Mg2ZnCdTe2S2 (P3121) by ML-r²SCAN => high-frequency dielectric constant 5.43
LiCrCu$_{3}$Ni$_{3}$O$_{8}$ (Cc) by ML-HSE => high-frequency dielectric constant 5.39
Ba3CaNiO5 (P4/nmm) by ML-HSE06, on the structure from r2SCAN+U => high-frequency dielectric constant 3.90
Sr$_{2}$ZrSnO$_{6}$ (P2$_{1}$/c) by ML-r²SCAN => high-frequency dielectric constant 4.00
CaSi$_{4}$Ag$_{2}$Te$_{3}$Se$_{7}$ (Pc) by ML-HSE => high-frequency dielectric constant 6.09
Ba7MgTa4N12 (P-1) by ML-HSE => high-frequency dielectric constant 5.09
Ba4Sr12Si3GeO24 (P3m1) by ML-HSE => high-frequency dielectric constant 3.13
K$_{8}$Pb$_{2}$O$_{7}$(O$_{2}$) (P1) by ML-r²SCAN => high-frequency dielectric constant 2.99
La$_{3}$YV$_{4}$O$_{16}$ (C222) by ML-r²SCAN => electronic dielectric permittivity ε$_{el}$ (r2SCAN meta-GGA) 3.94
Mn$_{2}$Sc$_{2}$S$_{5}$ (R3) by ML-HSE => high-frequency dielectric constant 6.97
WMgSe$_{4}$ (Cmm2) by ML-r2SCAN and r2SCAN+rVV10 => high-frequency dielectric constant 8.3
NaNd2OsO6 (Fddd) by ML-r2SCAN and PBEsol+U => high-frequency dielectric constant 5.56
K$_{3}$Cu$_{3}$Nb$_{2}$S$_{8}$ (C2/c) by ML-r2SCANh => high-frequency dielectric constant 4.30
YLuO$_{3}$ (Pnma) by ML-r²SCAN => high-frequency dielectric constant 4.13
Sr$_{3}$Cu$_{2}$O$_{4}$ (C2/c) by ML-r²SCAN => high-frequency dielectric constant 4.21
Li$_{2}$PaSbO$_{6}$ (R$\bar{3}$) by ML-r²SCAN => high-frequency dielectric constant 4.01
KAgZr$_{2}$F$_{11}$ (P$\bar{1}$) by ML-r2SCAN and HSE06 => high-frequency dielectric constant 2.27
Cu$_{3}$Mg$_{5}$TaN$_{6}$ (C2) by ML-r2SCANh => high-frequency dielectric constant 5.85
Y4V3PO16 (R-3m) by ML-r²SCAN => electronic dielectric permittivity ε$_{el}$ (r2SCAN meta-GGA) 4.02
Mn$_{2}$V$_{3}$O$_{8}$ (C2/m) by ML-r2SCAN+U and HSE06 => high-frequency dielectric constant 5.23
Rb$_{4}$Cr$_{2}$GeTe$_{2}$SeO$_{4}$ (P2$_{1}$) by ML-r²SCAN => electronic dielectric permittivity ε$_{el}$ (r2SCAN meta-GGA) 4.03
YInPtCl$_{6}$F$_{4}$ (Fm$\bar{3}$m) by ML-HSE => high-frequency dielectric constant 2.92
Bi$_{3}$ScS$_{6}$ (R3m) by ML-r2SCAN and r2SCAN+rVV10 => high-frequency dielectric constant 10.1
Li$_{3}$CuTa$_{4}$O$_{12}$ (P1) by ML-HSE06, on the structure from r2SCAN => HSE06 electronic dielectric constant 4.65
ZnMoS4 (I-4) by ML-HSE => high-frequency dielectric constant 6.42
ordered Mg$_{0.5}$Cd$_{0.5}$Te (I$\bar{4}$2d) by ML-r2SCAN and r2SCAN+rVV10 => high-frequency dielectric constant 6.00
Cs$_{2}$AgP$_{3}$O$_{6}$ (C222$_{1}$) by ML-HSE => high-frequency dielectric constant 2.79
CoScCrO$_{4}$ (P4$_{1}$22) by ML-HSE => high-frequency dielectric constant 4.35
La$_{4}$Dy$_{5}$Al$_{3}$Co$_{2}$Cu$_{2}$O$_{24}$ (P$\bar{1}$) by ML-HSE => high-frequency dielectric constant 5.47
C$_{13}$H$_{22}$O (P2$_{1}$) by ML-GGA-PBEsol => high-frequency dielectric constant 2.55
BaAlC$_{2}$ (P2$_{1}$) by ML-r²SCAN => high-frequency dielectric constant 9.0
Tl$_{2}$OsO$_{2}$F$_{4}$ (C2/m) by ML-HSE => high-frequency dielectric constant 3.70